Estimates from a network trained on simulations for possibly hypothetical materials:

| formula | space group | system | theory | remark | result |
|---|---|---|---|---|---|
| orthorhombic Nb3Sb4Se3 | Fmmm, No. 69 | - | ML-hybrid DFT (HSE06) | - | estimated energy gap 0.00 eV |
| tetragonal Nb2N | I4/mmm, No. 139 | - | ML-DFT (r2SCAN) | - | formation enthalpy -0.94 eV per atom |
| Mo3Si on top of GaN(10-10) | - | - | ML-r²SCAN with HSE06 band edges | this method failed a lab check | electron barrier height 0.90 eV |
| (110)-oriented cubic Mg3GeN surface | Pm-3m, No. 221 | - | ML-DFT (r2SCAN) | - | specific surface energy 1.07 J/m² |
| Al0.875Ga0.125As0.625Sb0.375/In0.3125Al0.6875As on InP(001) | - | - | ML-HSE06 + SOC | this method failed a lab check | valence band offset of Al0.875Ga0.125As0.625Sb0.375 with respect to In0.3125Al0.6875As 0.28 eV |
| monoclinic Bi2Ba6AsN | P21/c, No. 14 | - | ML-hybrid DFT (HSE06) | - | estimated energy gap 1.16 eV |
| MgZnTe2 | Cm | - | ML-hybrid DFT (HSE06) | - | estimated energy gap 2.66 eV |
| tetragonal Sn2Ru | I41/amd, No. 141 | pair of Sn_Ru and Ru_Sn antisite defects, charge: 0 | ML-DFT (r2SCAN) | - | antisite pair formation energy (nearby sites) 2.89 eV |